Machine-learning estimates for possibly hypothetical materials (not simulated directly).

- In0.3125Al0.3125Ga0.375As0.4375Sb0.5625/AlAs on GaAs(110): ML-HSE06 with spin–orbit coupling (remark: this method failed a lab check) conduction band lineup (second layer measured from the first layer) 0.17 eV
- junction between Hg0.3125Mg0.6875S and Al0.25Ga0.75As0.5625Sb0.4375, pseudomorphic on GaP0.9375Sb0.0625(001): ML-HSE06 with spin–orbit coupling (remark: this method failed a lab check) conduction band lineup (second layer measured from the first layer) 0.46 eV
- junction between MgS0.4375Se0.5625 and InP, pseudomorphic on MgS0.5Se0.375Te0.125(001): ML-HSE06 with spin–orbit coupling (remark: this method failed a lab check) conduction band lineup (second layer measured from the first layer) -0.84 eV
- In0.875Al0.125As/In0.5Al0.5As0.75P0.25 on In0.375Ga0.625As(001): ML-HSE06 with spin–orbit coupling (remark: this method failed a lab check) conduction band lineup (second layer measured from the first layer) 0.64 eV
- AlAs0.0625Sb0.9375/In0.25Al0.75As0.5Sb0.5 on InP(001): ML-HSE06 with spin–orbit coupling (remark: this method failed a lab check) conduction band lineup (second layer measured from the first layer) 0.09 eV
- In0.625Al0.375As/In0.1875Al0.75Ga0.0625As0.6875Sb0.3125 on InP(110): ML-HSE06 with spin–orbit coupling (remark: this method failed a lab check) conduction band lineup (second layer measured from the first layer) 0.56 eV
- junction between AlAs0.1875P0.8125 and AlAs0.3125P0.6875, pseudomorphic on GaAs(110): ML-HSE06 with spin–orbit coupling (remark: this method failed a lab check) conduction band lineup (second layer measured from the first layer) 0.04 eV
- junction between In0.5625Al0.4375As and In0.75Ga0.25As0.8125P0.1875, pseudomorphic on InP(001): ML-HSE06 with spin–orbit coupling (remark: this method failed a lab check) conduction band lineup (second layer measured from the first layer) -0.47 eV
- junction between In0.3125Al0.6875As and GaAs, pseudomorphic on InP(001): ML-HSE06 with spin–orbit coupling (remark: this method failed a lab check) conduction band lineup (second layer measured from the first layer) -0.55 eV
- junction between Ge and AlAs0.75Sb0.25, pseudomorphic on GaAs(001): ML-HSE06 with spin–orbit coupling (remark: this method failed a lab check) conduction band lineup (second layer measured from the first layer) -0.10 eV
- ZnSe/In0.5Al0.5P on InP(001): ML-HSE06 with spin–orbit coupling (remark: this method failed a lab check) conduction band lineup (second layer measured from the first layer) 0.09 eV
- In0.25Ga0.75As/AlP0.5625Sb0.4375 on GaAs(001): ML-HSE06 with spin–orbit coupling (remark: this method failed a lab check) conduction band lineup (second layer measured from the first layer) 0.20 eV
- junction between In0.375Al0.625As and Al0.625Ga0.375As0.625Sb0.375, pseudomorphic on In0.9375Ga0.0625P(001): ML-HSE06 with spin–orbit coupling (remark: this method failed a lab check) conduction band lineup (second layer measured from the first layer) 0.29 eV
- junction between In0.8125Al0.1875As0.5P0.5 and CdS0.625Se0.375, pseudomorphic on InP(110): ML-HSE06 with spin–orbit coupling (remark: this method failed a lab check) conduction band lineup (second layer measured from the first layer) -0.32 eV
- junction between GaAs0.375P0.625 and In0.3125Al0.6875As, pseudomorphic on GaAs0.8125Sb0.1875(001): ML-HSE06 with spin–orbit coupling (remark: this method failed a lab check) conduction band lineup (second layer measured from the first layer) 0.22 eV
- InP/Hg0.5625Zn0.4375S0.8125Te0.1875 on InP(001): ML-HSE06 with spin–orbit coupling (remark: this method failed a lab check) conduction band lineup (second layer measured from the first layer) -0.53 eV
- InP/Al0.375Ga0.625As0.0625Sb0.9375 on InAs(001): ML-HSE06 with spin–orbit coupling (remark: this method failed a lab check) conduction band lineup (second layer measured from the first layer) 0.76 eV
- junction between ZnS0.25Se0.6875Te0.0625 and InAs0.375P0.625, pseudomorphic on InP(001): ML-HSE06 with spin–orbit coupling (remark: this method failed a lab check) conduction band lineup (second layer measured from the first layer) -0.46 eV
- junction between In0.3125Al0.6875As0.75P0.25 and Al0.6875Ga0.3125As0.75Sb0.25, pseudomorphic on Ge(110): ML-HSE06 with spin–orbit coupling (remark: this method failed a lab check) conduction band lineup (second layer measured from the first layer) 0.02 eV
- junction between Si0.0625Ge0.9375 and Al0.6875Ga0.3125As0.875P0.125, pseudomorphic on GaAs(110): ML-HSE06 with spin–orbit coupling (remark: this method failed a lab check) conduction band lineup (second layer measured from the first layer) 0.17 eV
- junction between In0.1875Al0.8125As0.8125Sb0.1875 and AlSb, pseudomorphic on AlAs0.77Sb0.23(110): ML-HSE06 with spin–orbit coupling (remark: this method failed a lab check) conduction band lineup (second layer measured from the first layer) -0.19 eV
- junction between InAs0.375P0.625 and Hg0.125Cd0.875Se, pseudomorphic on InAs(001): ML-HSE06 with spin–orbit coupling (remark: this method failed a lab check) conduction band lineup (second layer measured from the first layer) -0.13 eV
- junction between In0.625Ga0.375As0.1875P0.8125 and AlAs0.5P0.5, pseudomorphic on AlAs0.875Sb0.125(001): ML-HSE06 with spin–orbit coupling (remark: this method failed a lab check) conduction band lineup (second layer measured from the first layer) 0.00 eV
- junction between In0.1875Al0.8125As0.125P0.875 and MgS, pseudomorphic on GaAs(001): ML-HSE06 with spin–orbit coupling (remark: this method failed a lab check) conduction band lineup (second layer measured from the first layer) 0.49 eV